ML estimates for known or invented materials (not simulated directly).

Calculations on the Sc3PdGa3Ge2(0001) surface [P-62m] with ML-r²SCAN yield a vacuum work function of 4.37 eV. With ML-r²SCAN, we obtain for the Zr6Ti4In5Pd5(110) surface [I4/mmm] a vacuum work function of 4.06 eV. With ML-r²SCAN, we obtain for the (011) surface of Ti6VIr5 [Immm] a vacuum work function of 3.74 eV. Calculations on the (100) surface of RbLiSnSb2 [I-4m2] with ML-r²SCAN yield a vacuum work function of 3.80 eV. With ML-r²SCAN, we obtain for the (301) surface of MoSn12 [Im-3] a vacuum work function of 4.24 eV. With ML-r²SCAN+rVV10, we obtain for the Pd2SnSb(111) surface [Cmcm] a vacuum work function of 4.60 eV. With ML-r²SCAN, we obtain for the (112) surface of SrCuSn3 [I4mm] a vacuum work function of 3.85 eV. Calculations on the (11-23) surface of Al4Ga8Si9 [R3m] with ML-r²SCAN yield a vacuum work function of 4.53 eV. With ML-r²SCAN, we obtain for the Ni2MnAl(001) surface [P4/mmm] a vacuum work function of 3.95 eV. With ML-r²SCAN, we obtain for the Hf2Nb2C3(10-11) surface [P-3m1] a vacuum work function of 3.59 eV. With ML-GGA-PBEsol, we obtain for the Zr2TaN(10-10) surface [P63/mmc] a vacuum work function of 3.84 eV. Calculations on the La4Au9In24(11-1) surface [C2/m] with ML-GGA-PBEsol yield a vacuum work function of 4.02 eV. Calculations on the (100) surface of Sm5Ir3 [P4/ncc] with ML-r²SCAN yield a vacuum work function of 3.05 eV. Calculations on the (11-23) surface of ScNi6Ge4 [R-3m] with ML-r²SCAN yield a vacuum work function of 4.46 eV. Calculations on the Ti24TcMo14Ru7(01-12) surface [P3221] with ML-r²SCAN yield a vacuum work function of 4.26 eV. Calculations on the Co2WGa(100) surface [P4/mmm] with ML-r²SCAN yield a vacuum work function of 4.35 eV.